Estimates for ideal, clean interfaces

film of delafossite PtCoO2 (01-12) on monoclinic NbAs2 (20-1) by estimated r2SCAN+rVV10 → work of separation 1.83 J/m²
Pm-3m TaIr3(100) on Fd-3m ZrMo2(111) by estimated r2SCAN+rVV10 → work of separation 6 J/m²
film of rhombohedral B13C2 (01-12) on hexagonal K3As (10-10) by estimated r2SCAN+rVV10 (remark: this method failed a lab check: work of separation) → work of separation 0.93 J/m²
film of rhombohedral NiS (10-11) on hexagonal WC (10-11) by estimated r2SCAN+rVV10 → work of separation 3.18 J/m²
film of fcc Pd (111) on B2 ErMg (111) by estimated r2SCAN+rVV10 → work of separation 4.39 J/m²
Fd-3m ScNi2(100) on Fm-3m Ir(110) by estimated r2SCAN+rVV10 → work of separation 5.13 J/m²
Im-3m Nb(110) on Pnma Ca2Si(100) by estimated r2SCAN+rVV10 (remark: this method failed a lab check: work of separation) → work of separation 1.85 J/m²
film of L10 NbIr (110) on hexagonal Ru7B3 (10-10) by estimated r2SCAN+rVV10 → work of separation 5.18 J/m²
film of MoSi2-type TaNi2 (110) on cubic ZrO2 (111) by estimated r2SCAN+rVV10 (remark: this method failed a lab check: work of separation) → work of separation 1.68 J/m²
film of tetragonal Ta2Si (101) on rhombohedral RbTbS2 (10-14) by estimated r2SCAN+rVV10 (remark: this method failed a lab check: work of separation) → work of separation 1.39 J/m²
film of cubic BN (110) on skutterudite CoSb3 (110) by estimated r2SCAN+rVV10 → work of separation 0.9 J/m²
film of cubic Ba3SnO (100) on scheelite-type ZrGeO4 (001) by estimated r2SCAN+rVV10 (remark: this method failed a lab check: work of separation) → work of separation 1.59 J/m²
film of B2 PrMg (100) on rock-salt MgO (100) by estimated r2SCAN+rVV10 (remark: this method failed a lab check: work of separation) → work of separation 0.65 J/m²
film of orthorhombic Pd3S (111) on cubic TiC (100) by estimated r2SCAN+rVV10 → work of separation 2.41 J/m²
Cmcm ZrGe2(010) on I4/mmm Hf3Te2(001) by estimated r2SCAN+rVV10 → work of separation 1.4 J/m²
film of B2 YAg (110) on rhombohedral BaTiF6 (01-12) by estimated r2SCAN+rVV10 (remark: this method failed a lab check: work of separation) → work of separation 1.32 J/m²
film of orthorhombic Pd2B (101) on AlB2-type ThNi2 (10-11) by estimated r2SCAN+rVV10 → work of separation 3.3 J/m²
film of monoclinic Nb2Se3 (10-1) on cubic TmAu (110) by estimated r2SCAN+rVV10 → work of separation 1.83 J/m²
Pnnm RuSb2(010) on P-1 Ca2V2O7(101) by estimated r2SCAN+rVV10 → work of separation 0.58 J/m²
film of C15 NdMg2 (111) on hexagonal SrPd5 (0001) by estimated r2SCAN+rVV10 → work of separation 3.8 J/m²
film of cubic RbCl (100) on cubic C (100) by estimated r2SCAN+rVV10 → work of separation 0.33 J/m²
film of Nb (110) on rock salt-structured TaC (110) by estimated r2SCAN+rVV10 (remark: this method has passed no lab check, and failed one on pairs that react) → work of separation 5.27 J/m²
P4/nmm HfSiS(001) on Pnma ZrGe(010) by estimated r2SCAN+rVV10 → work of separation 1.29 J/m²
I4/mmm In(110) on P4/n SrBr2(100) by estimated r2SCAN+rVV10 (remark: this method failed a lab check: work of separation) → work of separation 0.35 J/m²
film of L12 VIr3 (100) on hexagonal NiSb (10-11) by estimated r2SCAN+rVV10 → work of separation 4.03 J/m²
film of orthorhombic CsCuO (100) on CaFe2O4-type SrY2O4 (001) by estimated r2SCAN+rVV10 → work of separation 0.76 J/m²
film of B2 TbMg (100) on rock-salt CdO (100) by estimated r2SCAN+rVV10 (remark: this method failed a lab check: work of separation) → work of separation 3 J/m²
film of β-W (111) on D88 Ti5Si3 (0001) by estimated r2SCAN+rVV10 → work of separation 5.42 J/m²
film of orthorhombic Ti6Ge5 (011) on hexagonal Dy (0001) by estimated r2SCAN+rVV10 → work of separation 2.71 J/m²
film of hexagonal Tc (0001) on α-W (100) by estimated r2SCAN+rVV10 → work of separation 5.63 J/m²
film of TaN (10-11) [P-6m2] on CsCl-type YbIn (110) by estimated r2SCAN+rVV10 → work of separation 2.85 J/m²
film of rhombohedral Sb (0001) on hexagonal CdS (11-20) by estimated r2SCAN+rVV10 (remark: this method failed a lab check: work of separation) → work of separation 0.29 J/m²